Estimates from a network trained on simulations for known or invented materials (not calculations)

(12-33)-oriented BaLaZn4Ni3Pt3 surface (P-3m1)
functional: ML-r²SCAN+rVV10
surface energy: 1.28 J m-2

Te20H20TiPa2O8 (P-1)
functional: ML-r²SCAN+rVV10
bulk modulus: 16.4 GPa

Tl3RuF6 (P21/c)
functional: ML-DFT (r2SCAN)
electron effective mass m*: 18.1 m_0

amorphous LaGaTeSe (atomic ratio La:Ga:Te:Se = 38:11:46:5)
functional: ML-r²SCAN with HSE06's shift
remark: a learned potential made the glass; this method failed a lab check
predicted optical band gap (Tauc): 1.86 eV

BaSrS2 (P4/nmm), absolute temperature 300 K
functional: ML-r²SCAN+rVV10
lattice thermal conductivity κ_l in the absence of isotopic disorder: 5.6 W/m-K

Fe4Ir5Zn (P4/mmm)
functional: ML-DFT (r2SCAN)
ω_p: 3.97 eV

amorphous Si–B–Ti–O–N (18.6 at.% Si, 10.6 at.% B, 8.7 at.% Ti, 45.3 at.% O and 16.8 at.% N)
functional: ML-r²SCAN with HSE06's shift
remark: a learned potential made the glass; this method failed a lab check
predicted optical band gap (Tauc): 3.74 eV

Ni3Si/AlGaAs2(001) contact
functional: ML-DFT (r2SCAN)
γ_int: 1.31 J m-2

monolayer phosphorene on Ga(010)
functional: ML-r²SCAN+rVV10 with HSE06 band edges
remark: this method failed a lab check
n-type Schottky barrier height: 0.56 eV

SrTiZnIn2 (Amm2)
functional: ML-DFT (PBEsol)
resistivity ρ at 300 K: 83 μΩ-cm

Mn21VFe7Ni28As15 (P-4m2)
functional: ML-DFT (r2SCAN)
formation energy: -0.32 eV/atom

YSc3Si8Ru12 (C2/m)
functional: ML-DFT (r2SCAN)
formation energy: -0.78 eV/atom

amorphous La33.5Zr5.4O61.1
functional: ML-r²SCAN with HSE06's shift
remark: a learned potential made the glass; this method failed a lab check
predicted optical band gap (Tauc): 4.97 eV

Na12MnP6S19 (Cmmm)
functional: ML-r²SCAN+rVV10
formation energy: -0.98 eV/atom

(001)-oriented Pb2ScUS6 surface (P21/c)
functional: an ML model of the study of adsorption in HSE06+D4 (starting from r²SCAN+rVV10's structures)
S* adsorption energy ΔE_ads (hybrid DFT, HSE06+D4): 0.45 eV

Y10Ni5In (P4/nbm)
functional: ML-DFT (r2SCAN)
formation energy: -0.32 eV/atom

N solute in Au at 550 K
functional: ML-DFT (r2SCAN)
free energy of solute segregation to grain boundaries: -0.34 eV

TaSbO4 (C2/m), Sb_Ta–Ta_Sb double antisite, charge: 0
functional: ML-r²SCAN+rVV10
energy required to interchange two atoms on nearby lattice sites: 2.04 eV

β-Al0.5In0.5GaO3/β-In0.25Ga1.75O3 interface on a (001) β-Ga2O3 substrate
functional: an ML model of a dielectric-dependent hybrid + spin-orbit coupling
remark: this method failed a lab check
VBM of β-Al0.5In0.5GaO3 relative to β-In0.25Ga1.75O3: 0.21 eV

Ca2Si(001)/PbSb2O6(10-11)
functional: ML-r²SCAN+rVV10 with HSE06 band edges
VBM of Ca2Si relative to PbSb2O6: 2.87 eV

YCo5(10-10)/MoSi2(101) stack
functional: ML-r²SCAN+rVV10
remark: this method failed a lab check
work of separation: 3.95 J m-2

monolayer Bi2Te3 on Ni(100)
functional: ML-r²SCAN+rVV10
ideal work of separation (unrelaxed): 2.80 J m-2

NiSi2(111)/Bi2Ti4O11(100) stack
functional: ML-r²SCAN+rVV10
remark: this method failed a lab check
work of separation: 0.82 J m-2

Hf3Sn on amorphous SiO2
functional: ML-DFT (r2SCAN)
remark: a learned potential made the glass; this method failed a lab check
Φ_m,eff: 4.04 eV